1. NbLuO4 [No. 15]: ML-DFT-r2SCAN θD 433 K
2. Y2S [P4/nmm]: ML-DFT-r2SCAN θD 350 K
3. PbCoTa4 [No. 124]: ML-DFT-r2SCAN θD 299 K
4. TiLa3Sb5 [No. 25]: ML-DFT-r2SCAN θD 243 K
5. Ga12Mn [No. 229]: ML-DFT-r2SCAN θD 328 K
6. Sn8SbP7 [F-43m]: ML-r2SCAN+rVV10 θD 258 K
7. Pt3Cu6Fe2MnC3 [No. 189]: ML-DFT-r2SCAN θD 362 K
8. FeIn8VCa14 [No. 17]: ML-DFT-r2SCAN θD 254 K
9. Al6B [No. 166]: ML-DFT-r2SCAN θD 564 K
10. CuYBaSiSe4S2 [No. 2]: ML-r2SCAN+rVV10 θD 224 K
11. Al6H12CaO12Zn [No. 15]: ML-r2SCAN+rVV10 θD 588 K
12. Sn3IrV2 [No. 194]: ML-DFT-r2SCAN θD 313 K
13. FeVS [No. 62]: ML-DFT-r2SCAN θD 642 K
14. Ni8In2Ti21Sr [No. 87]: ML-DFT-r2SCAN θD 386 K
15. MgFe5V6O24 [P1]: ML-r2SCAN+U θD 479 K
16. Ag3Rb21AsP7 [No. 189]: ML-r2SCAN+rVV10 θD 157 K
17. FeMg2Cs2H8 [No. 55]: ML-DFT-r2SCAN θD 333 K
18. Zn9Cu3Ba [No. 12]: ML-DFT-r2SCAN θD 257 K
19. Al2Ir2MgLa [No. 164]: ML-DFT-r2SCAN θD 302 K
20. LaAuGa3 [I4mm]: ML-DFT-r2SCAN θD 262 K
21. SH5B9Br5Cs [P4/nmm]: ML-r2SCAN+rVV10 θD 173 K
22. MnF4 [No. 5]: ML-DFT-r2SCAN θD 337 K
23. Au2Pd12Ag3Sc [No. 123]: ML-DFT-r2SCAN θD 265 K
24. Au8NiIn3Y2 [No. 215]: ML-DFT-r2SCAN θD 179 K